{"formula": "Ti₃C₂Cl₂/ML Sb₂Te₃ junction", "xc": "ML-r2SCAN+rVV10 with HSE06 band edges", "remark": "this method failed a lab check", "ΦBn [eV]": 0.16}